Estimates from a network trained on simulations (not first-principles results):

Crystal & Symmetry & Functional & ρ_calc [g/cc] \\
\hline
V6Al2P & P-62m & ML-DFT-r2SCAN & 5.2 \\
LaRhO3 & R-3c & ML-r2SCAN+U & 7.7 \\
Ba2GaNbO6 & Fm-3m, #225 & ML-DFT-r2SCAN & 6.8 \\
Gd2Ta4ZnB10 & I4/mmm, #139 & ML-DFT-r2SCAN & 11 \\
Mg2AlZn2SbSe4 & R3m, #160 & ML-r2SCAN+rVV10 & 4.3 \\
Fr2KAmBr6 & Fm-3m, #225 & ML-r2SCAN+rVV10 & 4.8 \\
Tl2CaMnBr6 & R-3 & ML-r2SCAN+U+rVV10 & 5.2 \\
Rb4Sr4Np3FeBr24 & P-31c & ML-r2SCAN+U & 3.8 \\
NaLi2AsS4 & I-42m & ML-DFT-r2SCAN & 2.4 \\
HgSbF5 & P63/mmc, #194 & ML-DFT-r2SCAN & 5.7 \\
Mg9TiAlIn & P4/mmm, #123 & ML-DFT-r2SCAN & 2.7 \\
SrBaMnWO6 & F-43m, #216 & ML-r2SCAN+U & 6.9 \\
Al2HgAsO6 & C2/c, #15 & ML-r2SCAN+U & 5.5 \\
B2Si3N6 & R-3c, #167 & ML-DFT-HSE06 & 2.7 \\
Ce3Mg2C2 & C2/m, #12 & ML-DFT-r2SCAN & 5.1 \\
Zr2Mo3Ga4 & P21/c, #14 & ML-DFT-r2SCAN & 8.3 \\